Estimated by a model fitted to DFT

We ran surrogate HSE06 on the silicon vacancy complexed with strontium substituting for silicon in beta-silicon nitride (space group P6₃/m, #176) and found that its complex binding energy for neutral pair from neutral constituents (positive if bound) is 3.78 eV.
We ran estimated HSE06 on selenium substituting for oxygen complexed with calcium substituting for silicon in quartz (silica) (space group P3₂21, #154) and found that its complex binding energy for EF at the VBM (positive if bound) is 5.63 eV.
We ran ML-HSE06 on zirconium substituting for hafnium complexed with tellurium substituting for oxygen in monoclinic hafnia (remark: shallow levels aren't counted) and found that its Ec − ε(2+/0) is 3.68 eV.
When diffusion of gallium-site lanthanum via gallium vacancies in GaSb (gallium antimonide) (-3 charge state) is calculated with surrogate HSE06, the migration barrier is 2.19 eV.
When Fe on Ga's site next to Mo on Ga's site in beta-Ga2O3 (space group C2/m) is calculated with ML-predicted HSE06 (remark: shallow levels aren't counted), the ε(2+/+) − Ev is 2.14 eV.
When hydrogen at an interstitial site complexed with phosphorus substituting for aluminum in theta-aluminum oxide is calculated with estimated HSE06, the complex binding energy for neutral pair from neutral constituents (positive if bound) is 2.63 eV.
When the lanthanum vacancy complexed with indium substituting for lanthanum in hexagonal lanthana is calculated with estimated HSE06, the complex binding energy for neutral pair from neutral constituents (positive if bound) is 0.44 eV.
We ran ML-predicted HSE06 on a native zinc interstitial complexed with chlorine at an interstitial site in ZnO (zinc oxide) and found that its complex binding energy for EF at the CBM (positive if bound) is -0.12 eV.
When a substitutional lithium atom complexed with a substitutional bismuth atom in diamond (carbon) is calculated with ML-estimated HSE06, the complex binding energy for Bi(C)⁺ + Li(C)³⁻ -> (Bi(C)–Li(C))²⁻ (positive if bound) is 5.76 eV.
When sulfur substituting for oxygen complexed with lanthanum substituting for germanium in rutile germania (space group P4₂/mnm, #136) is calculated with surrogate HSE06, the complex binding energy for EF at the CBM (positive if bound) is 0.15 eV.
We ran ML-estimated HSE06 on fluorine at an interstitial site complexed with aluminum substituting for silicon in 4H-silicon carbide and found that its complex binding energy for Al(Si)⁻ + Fᵢ⁻ -> (Al(Si)–Fᵢ)²⁻ (positive if bound) is -0.27 eV.
When nickel at an interstitial site complexed with tantalum substituting for gallium in GaN (gallium nitride) is calculated with ML-estimated HSE06, the complex binding energy for EF at midgap (positive if bound) is -0.07 eV.
We ran surrogate HSE06 on sulfur substituting for silicon complexed with carbon substituting for silicon in zinc-blende Si₀.₅Ge₀.₅ (chemically ordered alloy) and found that its complex binding energy for EF at the CBM (positive if bound) is 0.24 eV.
We ran ML-predicted HSE06 on Ca on B's site next to Ge on B's site in cubic BAs (space group F-43m) and found that its complex binding energy for Ca(B)⁻ + Ge(B)⁺ -> (Ca(B)–Ge(B))⁰ (positive if bound) is 0.35 eV.
When Te on O's site next to a vacancy of O in wurtzite BeO (space group P63mc) is calculated with surrogate HSE06 (remark: shallow levels aren't counted), the ε(2+/+) − Ev is 4.3 eV.
When migration of the tantalum interstitial in AlN (aluminum nitride) (+5 charge state) is calculated with estimated r2SCAN, the migration barrier is 2.29 eV.
We ran ML-predicted r2SCAN on Br migration by the interstitial mechanism in SnO2 (space group P42/mnm) (rutile, charge -1) and found that its migration barrier is 0.39 eV.
We ran ML-HSE06 on tungsten substituting for zirconium complexed with silicon substituting for zirconium in monoclinic zirconium dioxide (space group P2₁/c, #14) (remark: shallow levels aren't counted) and found that its ε(0/−) − Ev is 4.74 eV.
When Cd on In's site next to interstitial F in zinc-blende InP (space group F-43m) is calculated with ML-HSE06, the complex binding energy for Cd(In)⁻ + Fᵢ⁺ -> (Cd(In)–Fᵢ)⁰ (positive if bound) is 0.46 eV.
We ran estimated HSE06 on zirconium substituting for tungsten complexed with sulfur substituting for selenium in 2H-tungsten diselenide (remark: shallow levels aren't counted) and found that its Ec − ε(−/2−) is 0.86 eV.
We ran estimated HSE06 on Al on Si's site next to W on Si's site in HfSiO4 (space group I41/amd) and found that its complex binding energy for neutral pair from neutral constituents (positive if bound) is 3.84 eV.
We ran estimated HSE06 on Ba on Cd's site next to Si on Te's site in zinc-blende CdTe (space group F-43m) and found that its complex binding energy for Ba(Cd)⁰ + Si(Te)²⁺ -> (Ba(Cd)–Si(Te))²⁺ (positive if bound) is 0.61 eV.
We ran ML-predicted HSE06 on beryllium at an interstitial site complexed with antimony substituting for tungsten in 2H-tungsten disulfide (space group P6₃/mmc, #194) and found that its complex binding energy for EF at midgap (positive if bound) is 1.07 eV.
We ran ML-HSE06 on migration of the iron interstitial in rhombohedral LAO (space group R3̄c, #167) (+2 charge state) and found that its migration barrier is 1.29 eV.